Estimates for ideal, clean interfaces

ML-r2SCAN+rVV10 run on hexagonal BeO(11-20) covered by orthorhombic Nb5B6(010) (remark: this method failed a lab check: work of separation) finished: interfacial work of separation = 2.15 J/m²
ML-r2SCAN+rVV10 run on cubic Mo3Ga(111) covered by body-centered cubic Na(110) finished: interfacial work of separation = 1.54 J/m²
ML-r2SCAN+rVV10 run on half-Heusler YPtSb(100) covered by CsCl-type HoRh(100) (remark: this method failed a lab check: work of separation) finished: interfacial work of separation = 2.98 J/m²
ML-r2SCAN+rVV10 run on orthorhombic BaAg2(121) covered by hexagonal NiSb(10-10) finished: interfacial work of separation = 1.47 J/m²
ML-r2SCAN+rVV10 run on P63/mmc MoTe2(0001) on P-3m1 CaCd2P2(0001) finished: interfacial work of separation = 0.47 J/m²
ML-r2SCAN+rVV10 run on Pm-3m HoTl(111) on Fd-3m Si(100) (remark: this method failed a lab check: work of separation) finished: interfacial work of separation = 2.6 J/m²
ML-r2SCAN+rVV10 run on Co2Si-type Ni2Ge(101) covered by hexagonal Sr(0001) finished: interfacial work of separation = 2.14 J/m²
ML-r2SCAN+rVV10 run on orthorhombic YCuS2(100) covered by hexagonal close-packed Os(10-10) (remark: this method failed a lab check: work of separation) finished: interfacial work of separation = 1.78 J/m²
ML-r2SCAN+rVV10 run on monoclinic Te2O5(001) covered by rhombohedral Ni3Se2(01-12) (remark: this method failed a lab check: work of separation) finished: interfacial work of separation = 0.54 J/m²
ML-r2SCAN+rVV10 run on cubic HgF2(110) covered by cubic BaSnO3(100) finished: interfacial work of separation = 1.47 J/m²
ML-r2SCAN+rVV10 run on cubic Y2O3(110) covered by monoclinic SrBiO3(010) finished: interfacial work of separation = 1.22 J/m²
ML-r2SCAN+rVV10 run on rhombohedral CaCN2(11-20) covered by cubic LuMg(100) (remark: this method failed a lab check: work of separation) finished: interfacial work of separation = 1.05 J/m²
ML-r2SCAN+rVV10 run on cubic Cs2PbCl6(110) covered by hexagonal Cr2AlC(0001) (remark: this method failed a lab check: work of separation) finished: interfacial work of separation = 1.92 J/m²
ML-r2SCAN+rVV10 run on hexagonal NbSe2(0001) covered by cubic TaC(100) finished: interfacial work of separation = 1.37 J/m²
ML-r2SCAN+rVV10 run on hexagonal CuAlO2(10-10) covered by bct In(101) (remark: this method failed a lab check: work of separation) finished: interfacial work of separation = 0.55 J/m²
ML-r2SCAN+rVV10 run on NaCl-type NdTe(100) covered by tetragonal CuMnAs(100) finished: interfacial work of separation = 1.31 J/m²
ML-r2SCAN+rVV10 run on tetragonal AgInSe2(101) covered by cubic Cu3Au(100) (remark: this method failed a lab check: work of separation) finished: interfacial work of separation = 1.63 J/m²
ML-r2SCAN+rVV10 run on P4/nmm PrOBr(001) on P42/mnm NiF2(100) finished: interfacial work of separation = 0.27 J/m²
ML-r2SCAN+rVV10 run on tetragonal Pr2O2Te(101) covered by orthorhombic Y4C5(100) (remark: this method failed a lab check: work of separation) finished: interfacial work of separation = 1.11 J/m²
ML-r2SCAN+rVV10 run on hexagonal Pt2Ge(10-11) covered by bcc Cr(100) finished: interfacial work of separation = 4.01 J/m²
ML-r2SCAN+rVV10 run on hexagonal BaAgSb(0001) covered by cubic Rb2Se(111) finished: interfacial work of separation = 0.7 J/m²
ML-r2SCAN+rVV10 run on hexagonal YGa2(10-11) covered by hexagonal LaGa2(0001) finished: interfacial work of separation = 2.19 J/m²
ML-r2SCAN+rVV10 run on Fm-3m Yb(111) on R-3m YOF(01-12) (remark: this method failed a lab check: work of separation) finished: interfacial work of separation = 1.19 J/m²
ML-r2SCAN+rVV10 run on cubic SrHg(100) covered by hexagonal TiB2(0001) finished: interfacial work of separation = 2.75 J/m²
ML-r2SCAN+rVV10 run on orthorhombic perovskite SrRuO3(100) covered by face-centered cubic Ag(100) finished: interfacial work of separation = 1.3 J/m²
ML-r2SCAN+rVV10 run on Hf(0001) on Sn-ended Ti2SnC(0001) (211 MAX structure) (remark: this method has passed no lab check, and failed one on pairs that react) finished: interfacial work of separation = 3.43 J/m²
ML-r2SCAN+rVV10 run on tetragonal AgLaOS(001) covered by trigonal Sm2O2Se(01-11) finished: interfacial work of separation = 0.84 J/m²
ML-r2SCAN+rVV10 run on P63/mmc Sc2O2S(0001) on Cccm SrGa2Te4(010) finished: interfacial work of separation = 0.32 J/m²
ML-r2SCAN+rVV10 run on rhombohedral RbSmS2(0001) covered by cubic Mo3Ga(100) (remark: this method failed a lab check: work of separation) finished: interfacial work of separation = 0.41 J/m²
ML-r2SCAN+rVV10 run on TiO2(112) [I4_1/amd] covered by trigonal SrMg2As2(0001) finished: interfacial work of separation = 0.77 J/m²
ML-r2SCAN+rVV10 run on cubic SiGe(110) covered by cubic Rb2Se(110) finished: interfacial work of separation = 0.77 J/m²
ML-r2SCAN+rVV10 run on tetragonal CoSn2(101) covered by hexagonal HfB2(11-20) finished: interfacial work of separation = 2.23 J/m²